Surrogate-model predictions.

Compound & Space group & System & Functional & Remark & Result \\
\hline
GaNbCrAg & Pnn2 & - & ML-r2SCAN & - & estimated E_gap 0.00 eV \\
strontium selenate (SrSeO4) & Pnma & V_Sr[0] defect, Sr-rich growth conditions & ML-r2SCAN+U & - & defect formation enthalpy ΔH_f 12.88 eV \\
PuHf8In2Ag2Rh10 & P-6m2 & - & ML-r2SCAN & - & ΔE_f -0.75 eV per atom \\
ScCoO3 & Pnma & - & ML-HSEsol & - & estimated E_gap 3.42 eV \\
TaSn2/silicon (100) & - & - & ML-r2SCAN & - & specific interface energy γ_i 0.98 J m-2 \\
LaZnGa & P63/mmc & - & ML-r2SCAN & - & K_0 65 GPa \\
glassy Si0.55Mg0.45Ox & - & - & an ML model of a learned potential & - & mass density (ρ) 2.55 g/cm³ \\
elemental lead (Pb) & C2/m & dilute limit of Ti doping & ML-r2SCAN+rVV10 & - & ΔH_sol (elemental solute reference) 0.79 eV \\
K2Zr3N4Te & P4/nmm & - & ML-r2SCAN & - & electronic dielectric constant 6.50 \\
β-Ga0.5Al1.5O3/β-Ga0.75Al1.25O3 heterojunction on β-Ga2O3(010) & - & - & an ML model of a dielectric-dependent hybrid + SOC & this method failed a lab check & conduction band discontinuity ΔE_c (positive if higher in the second layer) -0.17 eV \\
Zr5Bi3 & C2/m & - & ML-r2SCAN, quasi-harmonic to first order & - & r²SCAN orientation-averaged coefficient of linear thermal expansion at 300 K 10.3 ×10⁻⁶ K⁻¹ \\
Ba2RaAs4 & Fdd2 & Te_As defect & ML-HSE06 & further charges may be stable & (+1/0) level relative to the valence band maximum 0.57 eV \\